Machine-learned estimates follow: all values approximate what the named method would give, and none is a calculation or measurement. Some random noise has been added.

Surrogate r²SCAN | Zn occupying one Si site at the SiGe(001) face beneath a layer of Ga (remark: an idealized interface) | interfacial segregation energy | -0.74 eV
For the segregation energy (negative when the best interface site is more stable than a site inside the semiconductor) of a single Be atom replacing Si at the interface that Si(110) forms with LaGa2 (relaxed from COD 8101139) (remark: an idealized interface), surrogate r²SCAN yields -2.0 eV.
What does surrogate r²SCAN give for the segregation energy per dopant atom of Se at a site normally held by Si at the buried interface of TiAl-covered Si(110) (remark: an idealized interface)? about -2.9 eV.
Evaluating the segregation energy (negative when the best interface site is more stable than a site inside the semiconductor) for the Cr interstitial at the Au/Si(110) interface (remark: an idealized interface) with surrogate r²SCAN gives -1.3 eV.
According to surrogate r²SCAN, the segregation energy (final minus initial energy as the dopant leaves the semiconductor interior for the best interface site) for a single Cl interstitial located at the Si(001)/a-Ho2Si2O7 boundary (remark: an idealized interface; a learned potential made the glass) equals -3.0 eV.
Question: For As occupying one Ge site at the buried interface of NbNi3-covered Ge(111) (remark: an idealized interface), what is the bulk-to-interface transfer energy (dopant energy at the best interface site minus that in the semiconductor) in surrogate r²SCAN? Answer: -0.9 eV.
In the surrogate r²SCAN description of an extra S atom between lattice sites at the interface that Si(111) forms with CaAl2 (remark: an idealized interface), the dopant segregation energy is about -4.57 eV.
